Machine-learning estimates, not calculations

ML-predicted r2SCAN+rVV10 run on cubic PdCu3(110) on top of rhombohedral ZnTiO3(0001) (remark: this method failed a lab check: work of separation) finished: work per unit area to separate the interface into two free surfaces = 1.56 J m⁻²
ML-predicted r2SCAN+rVV10 run on orthorhombic ScSi(001) on top of orthorhombic ScAlN2(100) [wurtzite (11-20)] (remark: this method failed a lab check: work of separation) finished: work per unit area to separate the interface into two free surfaces = 1.68 J m⁻²
ML-predicted r2SCAN+rVV10 run on trigonal MgCl2(0001) on top of orthorhombic MgB7(001) finished: work per unit area to separate the interface into two free surfaces = 0.29 J m⁻²
ML-predicted r2SCAN+rVV10 run on I4/mcm Ta5Si3(110) on P3121 GaPO4(10-12) (remark: this method failed a lab check: work of separation) finished: work per unit area to separate the interface into two free surfaces = 2.59 J m⁻²
ML-predicted r2SCAN+rVV10 run on α-W(100) on top of AlB2-type YSi2(10-10) finished: work per unit area to separate the interface into two free surfaces = 4.66 J m⁻²
ML-predicted r2SCAN+rVV10 run on rhombohedral KYS2(0001) on top of rhombohedral KErS2(0001) finished: work per unit area to separate the interface into two free surfaces = 1.38 J m⁻²
ML-predicted r2SCAN+rVV10 run on orthorhombic SrCaSi(001) on top of orthorhombic FeP2(010) finished: work per unit area to separate the interface into two free surfaces = 1.7 J m⁻²
ML-predicted r2SCAN+rVV10 run on perovskite LaLuO3(100) on top of ferroelectric orthorhombic ZrO2(110) finished: work per unit area to separate the interface into two free surfaces = 1.88 J m⁻²
ML-predicted r2SCAN+rVV10 run on tetragonal Sn(101) on top of tetragonal FeNi(100) finished: work per unit area to separate the interface into two free surfaces = 2.94 J m⁻²
ML-predicted r2SCAN+rVV10 run on rhombohedral Al6Ge5(10-11) on top of cubic BeSe(110) finished: work per unit area to separate the interface into two free surfaces = 0.84 J m⁻²
ML-predicted r2SCAN+rVV10 run on In(101) in contact with rutile-structured IrO2(101) (remark: this method has passed no lab check, and failed one on pairs that react) finished: reversible work per unit area to separate the interface into two free surfaces = 2.32 J m⁻²
ML-predicted r2SCAN+rVV10 run on Mo(110) in contact with rock salt-structured KBr(110) (remark: this method failed a lab check: a work of adhesion's change between two substrates) finished: reversible work per unit area to separate the interface into two free surfaces = 0.6 J m⁻²